Surrogate-model predictions

silicon, Cu_i-O_i pair
functional: ML-HSE06
E_B (neutral): 0.24 eV

fluorite CeO2, nearest-neighbour configuration of a single F atom replacing O and the Ce_O substitutional defect
functional: estimated HSE06
binding energy (positive if they attract) (Ce_O(0) + F_O(+1) + e⁻ → Ce_O–F_O(0)): 0.59 eV